A machine-learned model estimated all of the following values to approximate the stated functional; they are not calculations or measurements. Some random noise has been added.

In this work, the segregation energy (negative when the best interface site is more stable than a site inside the semiconductor) for substitutional Be at the interface of Si(110) with an overlayer of TaC (remark: an idealized interface) at the ML-r2SCAN level is about -1.5 eV.
This section concerns one Ni atom in place of a host Ge atom and one Pd atom in place of a host Si atom on neighbouring sites in SiGe (F-43m), whose defect-pair binding energy (all species neutral, positive for attraction) in ML-HSE06 is 1.0 eV.
The table lists the ML-r2SCAN relaxed work of adhesion for the Cu(001)/V2O5(001) (shcherbinaite structure) boundary decorated with 9.8 H atoms per square nanometre (remark: not checked against measurements) as 0.4 J/m².
The binding energy (separated minus paired, all defects neutral) obtained with ML-HSE06 for the nearest-neighbour pair of interstitial Au and interstitial Cu in SiC (F-43m) is 1.9 eV.
The binding energy (drop in energy from two distant neutral defects to one neutral pair) obtained with ML-HSE06 for the W-on-Ge substitution and Nb on the Ge sublattice on neighbouring sites in SiGe (F-43m) is about 1.6 eV.
As for a vacancy with one Sn and two N on neighbouring lattice sites in silicon (remark: all defects neutral), the total binding energy with ML-HSE06 comes out at 5.7 eV.
In this work, the relaxed interfacial work of separation for a film of V(110) on Y2O3(110) (bixbyite structure) with an amount of N equivalent to 0.42 ML at the interface (remark: not checked against measurements) at the ML-r2SCAN level is 1.2 J/m².
